Surrogate-model predictions

4H-SiC (space group P63mc), Mg_Si-Pt_C pair
functional: surrogate HSE06
remark: shallow levels aren't counted
thermodynamic +3/+2 level above the valence band: 0.14 eV

monoclinic ZrO₂, vanadium diffusing interstitially, +2 charge state
functional: ML-predicted r2SCAN
migration barrier: 2.7 eV

o-HfO2 (space group Pca21), first-neighbour pair formed by B occupying one Hf site and the H interstitial
functional: ML-estimated HSE06
remark: shallow levels aren't counted
thermodynamic charge transition level (+1/0) from the valence band: 0.81 eV

wurtzite GaN (space group P63mc), Mg-on-Ga substitution and an extra H atom between lattice sites on neighbouring sites
functional: ML-estimated HSE06
binding energy (positive if they attract) (between neutral defects): 4.18 eV

Hf0.5Zr0.5O2 in hafnia's polar orthorhombic form, with Hf and Zr in alternate (001) planes, hafnium on the zirconium site paired with tellurium in place of one oxygen atom
functional: ML-estimated HSE06
remark: shallow levels aren't counted
location of ε(0/-2) above the valence band edge: 5.06 eV

α-quartz SiO2, F_i-Li_i complex
functional: ML-predicted HSE06
remark: shallow levels aren't counted
0/-2 thermodynamic level (from VBM): 7.61 eV

silicon, Ag_Si–V_Si pair in charge state -1
functional: surrogate r2SCAN
migration barrier: 1.85 eV

sapphire (aluminium oxide), Al-site Li adjacent to vanadium at an interstitial site
functional: estimated HSE06
remark: shallow levels aren't counted
ε(2+/3+) − E$_{v}$: 0.27 eV